rhombohedral HfScN2 (10-14) (#166) | ML-r²SCAN | OH adsorption energy using the regularized-restored SCAN (r²SCAN) functional -1.72 eV
hexagonal Al4C2SeS (#186) | ML-r²SCAN (remark: without LO-TO splitting) | highest phonon wavenumber at q = 0 (without LO–TO splitting) 746 1/cm
Li5AlTe4 (P21/m) | ML-HSE06 | electronic contribution to the dielectric constant 5.17
rhombohedral YAl3(BO3)4 (#155), Hf_Y defect | ML-r2SCAN with HSE06 band edges (remark: further charges may be stable) | trap level Et − Ev (0/-) 6.62 eV
tetragonal BaNaSi2C (110) (#88) | ML-r2SCAN+rVV10 | specific surface energy 0.62 J m-2
rhombohedral CsPrSe2 (#166) | ML-r2SCAN+rVV10 (remark: without LO-TO splitting) | highest phonon wavenumber at q = 0 (without LO–TO splitting) 171 1/cm
LiSnP (P63mc) | ML-GW (G₀W₀@r2SCAN) | predicted Eg 1.17 eV
Os3Si/a-HfO2 stack | ML-r²SCAN (remark: a learned potential made the glass) | unrelaxed work of separation 1.94 J m-2